Surrogate-model predictions

crystal; functional; remark; work of separation [J/m²]
orthorhombic SrNbO3 (101) deposited on tetragonal BaO2 (001); surrogate r2SCAN+rVV10; this method failed a lab check: work of separation; 1